A fitted model's guesses for known or invented materials:

At the ML-r2SCAN+rVV10 level, P63/m Si3N4(11-20) on I-42d ZnSnAs2(101) (remark: this method failed a lab check) shows an ideal work of separation of 1.69 J m⁻².
At the ML-r2SCAN+rVV10 level, the NbBO<sub>4</sub>(100) (I4<sub>1</sub>/amd)/NdAlO<sub>3</sub>(10-14) (R-3c) interface (remark: this method failed a lab check) shows an ideal work of separation of 2.54 J m⁻².
According to ML-r2SCAN+rVV10, the CaCd<sub>2</sub>P<sub>2</sub>(10-11) (P-3m1)/GaAs(100) (F-43m) interface, coincidence cell 2 (remark: this method failed a lab check) has an ideal work of separation of 0.88 J m⁻².
At the ML-r2SCAN+rVV10 level, the ZrSiSe(001) (P4/nmm)/FeNi<sub>3</sub>(111) (Pm-3m) interface (remark: this method failed a lab check) shows an ideal work of separation of 1.63 J m⁻².
At the ML-r2SCAN+rVV10 level, the Nb<sub>5</sub>Te<sub>4</sub>(110) (I4/m)/TiSi(001) (Pnma) interface, coincidence cell 2 (remark: this method failed a lab check) shows an ideal work of separation of 1.29 J m⁻².
At the ML-r2SCAN+rVV10 level, the ErMg(100) (Pm-3m)/PbZrO<sub>3</sub>(100) (Pbam) interface (remark: this method failed a lab check) shows an ideal work of separation of 2.37 J m⁻².
At the ML-r2SCAN+rVV10 level, the Ti<sub>2</sub>GaC(0001) (P6<sub>3</sub>/mmc)/MoTe<sub>2</sub>(0001) (P6<sub>3</sub>/mmc) interface (remark: this method failed a lab check) shows an ideal work of separation of 1.92 J m⁻².
At the ML-r2SCAN+rVV10 level, Immm RbO(011) on Pnma CaMnO3(010) (remark: this method failed a lab check) shows an ideal work of separation of 1.09 J m⁻².
According to ML-r2SCAN+rVV10, the Ru<sub>4</sub>Si<sub>3</sub>(001) (Pnma)/Ca<sub>4</sub>Bi<sub>2</sub>O(001) (I4/mmm) interface (remark: this method failed a lab check) has an ideal work of separation of 1.65 J m⁻².
At the ML-r2SCAN+rVV10 level, the NbIr(101) (P4/mmm)/GaN(110) (F-43m) interface (remark: this method failed a lab check) shows an ideal work of separation of 3.12 J m⁻².
According to ML-r2SCAN+rVV10, the Pt(111) (Fm-3m)/LiPd(10-11) (P-6m2) interface (remark: this method failed a lab check) has an ideal work of separation of 3.52 J m⁻².
According to ML-r2SCAN+rVV10, Fm-3m Na2S(111) on P63/mmc Zr3Al3C5(0001) (remark: this method failed a lab check) has an ideal work of separation of 0.87 J m⁻².
According to ML-r2SCAN+rVV10, the HfTe<sub>2</sub>(0001) (P-3m1)/Na<sub>3</sub>P(0001) (P6<sub>3</sub>/mmc) interface (remark: this method failed a lab check) has an ideal work of separation of 0.45 J m⁻².
According to ML-r2SCAN+rVV10, Fm-3m K2Te(110) on I-42d CdGeAs2(110) (remark: this method failed a lab check) has an ideal work of separation of 0.52 J m⁻².
According to ML-r2SCAN+rVV10, the HfB<sub>2</sub>(10-11) (P6/mmm)/Cu<sub>2</sub>ZnSiTe<sub>4</sub>(001) (I-42m) interface (remark: this method failed a lab check) has an ideal work of separation of 1.33 J m⁻².
At the ML-r2SCAN+rVV10 level, the K<sub>2</sub>Se<sub>3</sub>(010) (Cmc2<sub>1</sub>)/Sr<sub>2</sub>PdO<sub>3</sub>(001) (Immm) interface (remark: this method failed a lab check) shows an ideal work of separation of 0.57 J m⁻².
At the ML-r2SCAN+rVV10 level, P213 OsSi(100) on Pnma Cr3C2(001) (remark: this method failed a lab check) shows an ideal work of separation of 4.68 J m⁻².
At the ML-r2SCAN+rVV10 level, P63/mmc MoTe2(0001) on I-4 BAsO4(100) (remark: this method failed a lab check) shows an ideal work of separation of 0.19 J m⁻².
At the ML-r2SCAN+rVV10 level, a Hf3Te2(001)/BaNiO3(10-10) stack (remark: this method failed a lab check) shows an ideal work of separation of 0.33 J m⁻².
At the ML-r2SCAN+rVV10 level, the La<sub>2</sub>O<sub>2</sub>Te(103) (I4/mmm)/GeTe(11-20) (R3m) interface (remark: this method failed a lab check) shows an ideal work of separation of 0.63 J m⁻².
At the ML-r2SCAN+rVV10 level, the SiTe<sub>2</sub>(01-11) (P-3m1)/ZrO<sub>2</sub>(111) (Fm-3m) interface (remark: this method failed a lab check) shows an ideal work of separation of 0.44 J m⁻².
According to ML-r2SCAN+rVV10, the ZnSe<sub>2</sub>(100) (Pa-3)/Ba<sub>2</sub>SnO<sub>4</sub>(001) (I4/mmm) interface (remark: this method failed a lab check) has an ideal work of separation of 0.42 J m⁻².
At the ML-r2SCAN+rVV10 level, the InGaP<sub>2</sub>(112) (P-4m2) [zincblende (110)]/Cu(100) (Fm-3m) interface (remark: this method failed a lab check) shows an ideal work of separation of 1.96 J m⁻².
At the ML-r2SCAN+rVV10 level, the Y<sub>3</sub>TaO<sub>7</sub>(110) (C222<sub>1</sub>)/ScSe(100) (Fm-3m) interface (remark: this method failed a lab check) shows an ideal work of separation of 1.37 J m⁻².